Machine-learning estimates, not calculations

1. Sr(111)/rhenium diboride-type ReB₂(112̄0) stack: ML-predicted r2SCAN+rVV10 (remark: this method has passed no lab check, and failed one on pairs that react) work of separation 2.58 J/m²
2. R-3m RbLuSe2(0001) on R-3m Bi2Se3(0001): ML-predicted r2SCAN+rVV10 work of separation 0.32 J/m²
3. InSe(0001) [P6₃/mmc] grown on ZnFe₂O₄(111): ML-predicted r2SCAN+rVV10 work of separation 0.41 J/m²
4. SrMg(100) grown on CsAgO(110): ML-predicted r2SCAN+rVV10 (remark: this method failed a lab check: work of separation) work of separation 0.88 J/m²
5. Pnma Ni2Ge(100) on P4/mmm FePt(100): ML-predicted r2SCAN+rVV10 work of separation 4.05 J/m²
6. Ir₂P(110) grown on BiAlO₃(112̄0): ML-predicted r2SCAN+rVV10 (remark: this method failed a lab check: work of separation) work of separation 1.76 J/m²
7. LaZn(110) grown on Y₂C(101̄4): ML-predicted r2SCAN+rVV10 work of separation 1.52 J/m²
8. Er₂O₂Se(011̄1) grown on MgSc₂S₄(100): ML-predicted r2SCAN+rVV10 work of separation 0.71 J/m²